Estimated by a model fitted to DFT

ML-r2SCAN+rVV10 predicts that MoP(0001) (P-6m2) on a Gd₃BiO₃(100) (C2/m) substrate (remark: this method failed a lab check: work of separation) has a work of separation of 2.88 J m⁻².
ML-r2SCAN+rVV10 predicts that Pd₇Se₄(110) (P2₁2₁2) on a Ru(10-10) (P6₃/mmc) substrate has a work of separation of 3.39 J m⁻².
ML-r2SCAN+rVV10 gives R-3m NaLuS2(0001) on Fm-3m CaO(100) a work of separation of 0.63 J m⁻².
ML-r2SCAN+rVV10 gives BaNiF₆(11-20) (R-3m) on a ZrO₂(101) (P4₂/nmc) substrate a work of separation of 0.78 J m⁻².